CaIn3Ge4 (Im-3m), (211) surface; ML-r²SCAN+rVV10; work function Φ: 3.93 eV
LaAs4Cu2 (I4/mmm); ML-r2SCAN meta-GGA; plasma frequency ωp: 5.23 eV
single-layer ZrSe2 on an Os (0001) electrode; ML-r²SCAN+rVV10 with HSE06 band edges (remark: this method failed a lab check); n-type barrier height: 0.39 eV
ZrPd9TeS8 (P-31m), neutral Te vacancy (VTe), Te-rich limit; ML-r2SCAN meta-GGA; ΔEf: 1.39 eV
(0 0 1)-oriented CaTa2O6 surface (C2/m); ML-r2SCAN meta-GGA; ionisation energy: 5.99 eV
ZrAu2Zn3 (P6/mmm); ML-r2SCAN meta-GGA; plasma frequency ωp: 4.50 eV
HfTiRh2Sb2 (Pm); ML-r²SCAN, quasi-harmonic to first order; average linear CTE at 300 K (r2SCAN): 7.4 ppm/°C
La3ErO6 (R-3), La vacancy (VLa), growth conditions most conducive to defect formation; ML-r²SCAN with HSE06 band edges (remark: further charges may be stable); ΔHf (EF = E_VBM + Eg/2): 1.64 eV